Machine-learned estimates follow: all values approximate what the named method would give, and none is a calculation or measurement. Some random noise has been added.

Here the interstitial detachment energy (cost of moving the added interstitial far from the cluster, all species neutral) for interstitial Zr attached to a vacant site bordered by three Bi in substitutional positions in silicon is given by ML-HSE06 as about 1.5 eV.
Result for one Pt atom in place of a host Ge atom as a nearest neighbour of a substitutional B atom in germanium, ML-HSE06 level, pairing energy (isolated neutral defects minus neutral pair, positive if bound): -0.3 eV.
This section concerns the Ni_i defect bound to a complex of one vacancy and two Ge on adjoining lattice sites in silicon, whose capture energy (drop in energy on adding one neutral interstitial to the neutral cluster) in ML-HSE06 is 3.69 eV.
In ML-HSE06, the defect-defect binding energy associated with the first-neighbour pair formed by the Li_i defect and a single Pd atom replacing Si in SiGe, ordered as zinc blende (the real alloy is random) (remark: all defects neutral) is 1.6 eV.
The pair binding energy (energy of the isolated neutral defects minus that of the neutral pair) for Cr on the Ge sublattice and a single Ni atom replacing Ge in adjacent positions in the Ge (Fd-3m) lattice, according to ML-HSE06, is 0.65 eV.
For reference, the ML-HSE06 sequential binding energy (energy with which the preformed neutral cluster holds one further neutral interstitial) for the defect in silicon made by adding interstitial Co to a vacancy with three Sn on neighbouring lattice sites is about 1.9 eV.
In the case of the Sr-on-Ge substitution and the Ba_Si substitutional defect on neighbouring sites in SiGe, ordered as zinc blende (the real alloy is random), the neutral-pair binding energy (positive when the pair is more stable than its separate neutral parts) from ML-HSE06 is about 2.36 eV.
In ML-HSE06, the pair stabilization energy (energy saved by combining two neutral defects into a neutral complex) associated with Ga substituting for Si immediately neighbouring the Na_Si substitutional defect in Si (Fd-3m) is about 1.0 eV.
ML-HSE06 interstitial-to-cluster binding energy for the H_i defect bound to a complex of one vacancy and three Ga on adjoining lattice sites in germanium (remark: all defects neutral): 2.15 eV.
We consider the complex formed when an interstitial Ru atom joins a single Sn3V defect in Ge (Fd-3m), for which the ML-HSE06 capture energy (drop in energy on adding one neutral interstitial to the neutral cluster) is about 2.9 eV.
Density functional theory with ML-HSE06 puts the defect binding energy (pair and separate parts all uncharged, positive means bound) for an extra Li atom between lattice sites directly beside an interstitial Mo atom in silicon at 0.8 eV.
